Estimates, from a fitted model

Exercise 4. Use the fact that the ML-estimated relative permittivity of Ba2Mg0.9Zn0.1WO6 is 18.
The ML-estimated static relative permittivity associated with F₉La₃Na₃O₃Tl is 23.
material=MnZrTa2O8, property=ML-estimated dielectric constant, value=23.0
Product: MgO₃Pb (space group R-3c)
ML-estimated static relative permittivity: 15